Approximate values from a learned model for known or invented materials (not calculations).

Crystal  Method  Remark  Work of separation [J/m2]
hexagonal SrPd5(10-10)/cubic MgAl2O4(110) interface  ML-r2SCAN+rVV10  this method failed a lab check  1.44
2H-AgAlO2(10-10)/cubic LaN(100) interface  ML-r2SCAN+rVV10  this method failed a lab check  0.79
tetragonal ZnSiAs2(110)/orthorhombic BaTiO3(010) interface, lattice match 2  ML-r2SCAN+rVV10  this method failed a lab check  1.34
rhombohedral KSmS2(10-14)/tetragonal AlInAs2(100) [zincblende (110)] interface  ML-r2SCAN+rVV10  this method failed a lab check  0.66
P63/mmc Hf2S(0001) on C2/m Ga2O3(100)  ML-r2SCAN+rVV10  this method failed a lab check  2.92
cubic RbF(100)/tetragonal Zn3P2(001) interface  ML-r2SCAN+rVV10  this method failed a lab check  0.50
zinc-blende ZnTe(110)/trigonal BaMg2Bi2(0001) interface, lattice match 2  ML-r2SCAN+rVV10  this method failed a lab check  0.48
trigonal Sb2Te(0001)/hexagonal Hf2S(10-10) interface  ML-r2SCAN+rVV10  this method failed a lab check  1.43
cubic ZrMo2(100)/chalcopyrite CaGeN2(001) interface  ML-r2SCAN+rVV10  this method failed a lab check  4.28
orthorhombic InSbS3(001)/orthorhombic SrBi2Ta2O9(100) interface  ML-r2SCAN+rVV10  this method failed a lab check  0.52
hexagonal PbI2(0001) [4H polytype]/orthorhombic Ba2ZnSb2(010) interface  ML-r2SCAN+rVV10  this method failed a lab check  0.35
tetragonal PtS(112)/tetragonal TiAl(001) interface, lattice match 2  ML-r2SCAN+rVV10  this method failed a lab check  4.34
tetragonal HgCdTe2(100) [zincblende (110)]/orthorhombic SrSi6N8(010) interface  ML-r2SCAN+rVV10  this method failed a lab check  0.83
trigonal Ag2F(10-10)/hexagonal BaAgP(10-10) interface  ML-r2SCAN+rVV10  this method failed a lab check  1.44
C15 ScNi2(111)/tetragonal ZrH2(101) interface, lattice match 2  ML-r2SCAN+rVV10  this method failed a lab check  3.01
α-Pt2Si(101)/cubic SrS(100) interface, lattice match 2  ML-r2SCAN+rVV10  this method failed a lab check  0.97
hexagonal NbN(10-10)/cubic PtSn2(111) interface  ML-r2SCAN+rVV10  this method failed a lab check  0.95
cubic TiCoSb(110)/cubic TiRu(111) interface  ML-r2SCAN+rVV10  this method failed a lab check  4.06
trigonal PtSe2(0001)/cubic Co2MnGa(100) interface  ML-r2SCAN+rVV10  this method failed a lab check  2.13
tetragonal InBi(001)/rhombohedral Fe2O3(0001) interface  ML-r2SCAN+rVV10  this method failed a lab check  0.70
hexagonal Hf(10-10)/cubic BaF2(111) interface  ML-r2SCAN+rVV10  this method failed a lab check  0.98
cubic CsCl(110)/cubic GaP(100) interface  ML-r2SCAN+rVV10  this method failed a lab check  0.39
cubic BaMoO3(100)/cubic PbSe(100) interface  ML-r2SCAN+rVV10  this method failed a lab check  1.10
monoclinic As2Se3(010)/trigonal SiO2(01-11) interface  ML-r2SCAN+rVV10  this method failed a lab check  0.47